These calculated values have been blurred a little, so none is exact

4H-SiC in P63mc, nearest-neighbor pair of interstitial H and a B_C substitution
functional: approximate HSE06
remark: at or just beyond a band edge in HSE06
transition level above valence band (+1/0): -0.15 eV

zircon-type HfSiO4, vacant O site adjacent to Ti substituting for Hf
functional: approximate HSE06
energy lowering upon pairing, Ti_Hf(-1) + v_O(0) → Ti_Hf–v_O(-1): 0.51 eV

zinc-blende GaP in F-43m, complex of a single Te atom replacing P and the Ga vacancy at nearest-neighbour separation
functional: approximate HSE06
thermodynamic charge transition level (0/-1) from the valence band: 0.28 eV

rutile TiO2 in P42/mnm, Ga on Ti's site next to interstitial H
functional: approximate HSE06
remark: sensitive to the host's soft mode
(0/-1) level measured from the valence band maximum: 3.41 eV

polar orthorhombic HfO2, complex of Zr substituting for Hf and the V_O defect at nearest-neighbour separation
functional: approximate HSE06
stabilization energy of the pair in Zr_Hf(0) + v_O(+2) → Zr_Hf–v_O(+2): 0.29 eV

α-quartz SiO2, F at a site normally held by O and Hf substituting for Si side by side
functional: approximate HSE06
binding energy of the complex formed via F_O(+1) + Hf_Si(0) → F_O–Hf_Si(+1): 1.14 eV

monoclinic Ga2O3, one Zr atom in place of a host Ga atom adjacent to the Hf-on-Ga substitution
functional: approximate HSE06
binding energy with the Fermi level at mid-gap: -0.51 eV

rutile SnO2 in P42/mnm, Ta on Sn's site next to Zn on Sn's site
functional: approximate HSE06
fixed-charge binding energy for Ta_Sn(+1) + Zn_Sn(-2) → Ta_Sn–Zn_Sn(-1): 2.25 eV

alpha-Al2O3 in R-3c, Ti atom occupying an Al site next to a Zr_Al substitution
functional: approximate HSE06
ε(-1/-2) referenced to the valence band edge: 8.15 eV

bixbyite In2O3 in Ia-3, Zn at a site normally held by In next to the Ti-on-In substitution
functional: approximate HSE06
binding energy (Fermi level at mid-gap): 0.74 eV

hexagonal GaN, nearest-neighbor pair of C replacing a N atom and Al substituting for Ga
functional: approximate HSE06
0/-1 charge-state transition energy above the VBM: 0.29 eV

diamond-cubic Ge, F interstitial paired with interstitial O
functional: approximate HSE06
pair binding energy (F_i(+1) + O_i(0) → F_i–O_i(+1)): 0.56 eV

GeO2, 0 state of the interstitial Ar atom, rutile
functional: approximate r2SCAN
rate-limiting migration barrier (along [0 0 1]): 0.21 eV

wurtzite AlN, substitutional Hf on the Al sublattice paired with substitutional Hf on the Al sublattice
functional: approximate HSE06
pair binding energy (Hf_Al(+1) + Hf_Al(+1) → Hf_Al–Hf_Al(+2)): -0.46 eV

litharge-type SnO, K_Sn-H_i pair
functional: approximate HSE06
binding energy (positive if they attract) (Fermi level at the conduction band's bottom): 0.89 eV

diamond cubic Si in Fd-3m, nearest-neighbour configuration of As occupying one Si site and S on the Si sublattice
functional: approximate HSE06
reaction energy gain for As_Si(+1) + S_Si(0) + e⁻ → As_Si–S_Si(0): 1.09 eV

monoclinic ZrO2 in P21/c, C_O-V_O complex
functional: approximate HSE06
binding energy, neutral complex from neutral partners: 3.75 eV

bixbyite Y2O3, first-neighbour pair formed by the Al_Y substitutional defect and one Si atom in place of a host Y atom
functional: approximate HSE06
remark: some electrons of Al_Y–Si_Y(-2) may be the host's own
defect-pair binding energy for Al_Y(-1) + Si_Y(-1) → Al_Y–Si_Y(-2): 0.16 eV

wurtzite ZnO in P63mc, nearest-neighbour configuration of the V_Zn defect and substitutional Li on the Zn site
functional: approximate HSE06
transition level for -1/-2 relative to the VBM: 1.46 eV

zinc-blende ZnS in F-43m, Cl on the S site
functional: approximate HSE06
remark: the host may rearrange around Cl_S(-1); at or just beyond a band edge in HSE06
+1/-1 level relative to the VBM: 3.51 eV

zinc-blende CdTe, substitutional silver on the cadmium sublattice paired with substitutional gallium on the cadmium sublattice
functional: approximate HSE06
complex binding energy, Ag_Cd(-1) + Ga_Cd(+1) → Ag_Cd–Ga_Cd(0): 0.48 eV

Hf0.5Zr0.5O2 in hafnia's polar orthorhombic form, with Hf and Zr in alternate (001) planes, Mg_Hf-W_Hf pair
functional: approximate HSE06
location of ε(+1/0) above the valence band edge: 0.51 eV

beta-Si3N4 in P63/m, Ge in place of one Si atom paired with a N vacancy
functional: approximate HSE06
complex binding energy for total charge +3: 0.5 eV

zinc-blende ZnTe, vacancy of Zn next to interstitial H
functional: approximate HSE06
remark: v_Zn–H_i(-3) is lower with its parts further apart
binding energy associated with v_Zn(-2) + H_i(-1) → v_Zn–H_i(-3): -0.98 eV